Machine-learning estimates, not calculations

[estimated DFT-HSE06] C in Fd3̄m, cubic, Li in an interstitial position adjacent to Na in an interstitial position (Liᵢ–Naᵢ): pairing energy (positive if bound) for neutral pair from neutral constituents = 2.96 eV
[ML-predicted DFT-HSE06] m-HfO₂, substitutional C on the O site adjacent to substitutional Li on the Hf site (CO–LiHf): pairing energy (positive if bound) for n-type limit, E_F = E_c = -1.92 eV
[estimated DFT-HSE06] cubic Y₂O₃ in Ia3̄, cubic, substitutional C on the O site adjacent to H in an interstitial position (C_O–Hᵢ): pairing energy (positive if bound) for n-type limit, E_F = E_c = -0.44 eV
[ML-predicted DFT-HSE06] α-quartz GeO₂, substitutional Ni on the Ge site adjacent to a Ge-site vacancy (NiGe–VGe): pairing energy (positive if bound) for neutral pair from neutral constituents = 1.68 eV
[ML-predicted DFT-HSE06] diamond cubic Si, substitutional Cl adjacent to substitutional In (ClSi–InSi): pairing energy (positive if bound) for neutral pair from neutral constituents = 2.41 eV
[estimated DFT-HSE06] wurtzite AlN, substitutional Sn on the Al site adjacent to substitutional Y on the Al site (SnAl–YAl): pairing energy (positive if bound) for (Sn_Al-Y_Al)⁺¹ from Sn_Al⁺¹ + Y_Al⁰ = -0.02 eV
[ML-estimated DFT-HSE06] β-SiC, substitutional Al on the Si site adjacent to substitutional Cl on the C site (AlSi–ClC): pairing energy (positive if bound) for (Al_Si-Cl_C)⁺² from Al_Si⁻¹ + Cl_C⁺³ = 2.11 eV
[estimated DFT-HSE06] α-quartz SiO₂ in P3₂21, trigonal, substitutional Te on the O site adjacent to K in an interstitial position (Te_O–Kᵢ): pairing energy (positive if bound) for p-type limit, E_F = E_v = -1.32 eV